Properties predicted by machine learning for real and hypothetical materials (not simulated directly):

When Pr2PbSi2S8 (Cc) is calculated with ML-r²SCAN shifted to the HSE06 gap, the photon energy at which the direct absorption coefficient reaches 1 μm⁻¹ is 3.49 eV. When Zn4GaSn3P16WO49 (C2/m) is calculated with ML-r²SCAN shifted to the HSE06 gap, the photon energy at which the direct absorption coefficient reaches 1 μm⁻¹ is 2.98 eV.